Estimates for ideal, clean interfaces

Q: What does surrogate r2SCAN+rVV10 give for cubic CoSi(100) deposited on CsCl-type SmRh(100)?
A: The interfacial work of separation is 3.89 J/m^2.

Task: estimate the surrogate r2SCAN+rVV10 result for CsCl-type LiTl(110) deposited on hexagonal Ti(10-10).
Answer: interfacial work of separation 2.22 J/m^2

Q: What does surrogate r2SCAN+rVV10 give for Pm-3n V3Si(111) on P63/mmc AuSn(0001)?
A: The interfacial work of separation is 3.31 J/m^2.

Task: estimate the surrogate r2SCAN+rVV10 result for cubic LaB6(111) deposited on columbite CaNb2O6(100) (remark: this method failed a lab check: work of separation).
Answer: interfacial work of separation 0.91 J/m^2

Q: What does surrogate r2SCAN+rVV10 give for P-6m2 WN(10-10) on F-43m BP(110) (remark: this method failed a lab check: work of separation)?
A: The interfacial work of separation is 0.79 J/m^2.

Q: What does surrogate r2SCAN+rVV10 give for wurtz-stannite Cu2MgSiS4(010) deposited on orthorhombic CsCuO(110)?
A: The interfacial work of separation is 0.32 J/m^2.

Task: estimate the surrogate r2SCAN+rVV10 result for Pnma LaCrO3(100) on Pm-3m SrMnO3(110).
Answer: interfacial work of separation 2.97 J/m^2

Q: What does surrogate r2SCAN+rVV10 give for P63/m Ti3Se4(11-20) on P4/nmm ZrSiS(001)?
A: The interfacial work of separation is 0.53 J/m^2.

Task: estimate the surrogate r2SCAN+rVV10 result for trirutile ZnSb2O6(100) deposited on cubic MgSe2(100).
Answer: interfacial work of separation 1.26 J/m^2

Task: estimate the surrogate r2SCAN+rVV10 result for cubic NbRuSb(110) deposited on tetragonal ScVO4(100).
Answer: interfacial work of separation 1.54 J/m^2

Task: estimate the surrogate r2SCAN+rVV10 result for L12 NbIr3(110) deposited on hexagonal Ti2AlC(0001).
Answer: interfacial work of separation 6.17 J/m^2

Q: What does surrogate r2SCAN+rVV10 give for trigonal Si3N4(10-10) deposited on rhombohedral LaAlO3(01-12)?
A: The interfacial work of separation is 2.87 J/m^2.

Q: What does surrogate r2SCAN+rVV10 give for Fm-3m Al(111) on P-62m Pt2Ge(11-21)?
A: The interfacial work of separation is 3.33 J/m^2.

Task: estimate the surrogate r2SCAN+rVV10 result for L12 VRh3(100) deposited on orthorhombic CrB(021).
Answer: interfacial work of separation 7.3 J/m^2

Q: What does surrogate r2SCAN+rVV10 give for Bi(0001) in contact with TaC(110) (remark: this method has passed no lab check, and failed one on pairs that react)?
A: The interfacial work of separation is 1.51 J/m^2.

Task: estimate the surrogate r2SCAN+rVV10 result for tetragonal Ta2Ni(110) deposited on cubic PbS(110) (remark: this method failed a lab check: work of separation).
Answer: interfacial work of separation 2.71 J/m^2

Task: estimate the surrogate r2SCAN+rVV10 result for Pnma NiGe(001) on F-43m CdS(110) (remark: this method failed a lab check: work of separation).
Answer: interfacial work of separation 0.95 J/m^2

Q: What does surrogate r2SCAN+rVV10 give for hexagonal WB2(10-12) deposited on hexagonal Pt2B(0001)?
A: The interfacial work of separation is 3.63 J/m^2.

Q: What does surrogate r2SCAN+rVV10 give for cubic ZrRh3(100) deposited on cubic Ir(111)?
A: The interfacial work of separation is 5.07 J/m^2.

Task: estimate the surrogate r2SCAN+rVV10 result for C2/m CuAl(11-2) on P63/mmc Zr(0001).
Answer: interfacial work of separation 3.43 J/m^2

Task: estimate the surrogate r2SCAN+rVV10 result for C15 ZrW2(100) deposited on trigonal PtSe2(0001).
Answer: interfacial work of separation 2.82 J/m^2

Q: What does surrogate r2SCAN+rVV10 give for cubic ScS(100) deposited on tetragonal WSi2(001)?
A: The interfacial work of separation is 2 J/m^2.

Task: estimate the surrogate r2SCAN+rVV10 result for ε-GaSe(0001) deposited on rhombohedral CaCN2(01-12).
Answer: interfacial work of separation 0.28 J/m^2

Q: What does surrogate r2SCAN+rVV10 give for orthorhombic TiGe2(010) deposited on fluorite-type NiSi2(111)?
A: The interfacial work of separation is 1.76 J/m^2.

Q: What does surrogate r2SCAN+rVV10 give for Fe(110) in contact with Sr-terminated SrVO3(001) (remark: this method has passed no lab check, and failed one on pairs that react)?
A: The interfacial work of separation is 1.21 J/m^2.

Task: estimate the surrogate r2SCAN+rVV10 result for hexagonal NbN(10-10) deposited on marcasite-type NiSb2(101).
Answer: interfacial work of separation 0.89 J/m^2

Q: What does surrogate r2SCAN+rVV10 give for orthorhombic HfSi(001) deposited on orthorhombic InGaN2(010) [wurtzite (10-10)] (remark: this method failed a lab check: work of separation)?
A: The interfacial work of separation is 2.22 J/m^2.

Task: estimate the surrogate r2SCAN+rVV10 result for orthorhombic TiSi(001) deposited on trigonal Ge2Sb2Te5(0001) (remark: this method failed a lab check: work of separation).
Answer: interfacial work of separation 0.88 J/m^2

Task: estimate the surrogate r2SCAN+rVV10 result for cubic V3Sn(100) deposited on hexagonal WC(11-20).
Answer: interfacial work of separation 5.4 J/m^2

Task: estimate the surrogate r2SCAN+rVV10 result for rutile IrO2(100) deposited on cubic AuZn(100).
Answer: interfacial work of separation 3.03 J/m^2

Q: What does surrogate r2SCAN+rVV10 give for R32 Ni3Se2(10-11) on C2/m Ga2O3(100) (remark: this method failed a lab check: work of separation)?
A: The interfacial work of separation is 0.63 J/m^2.

Task: estimate the surrogate r2SCAN+rVV10 result for trigonal Ni2In3(0001) deposited on trigonal Ti2O(0001).
Answer: interfacial work of separation 3.19 J/m^2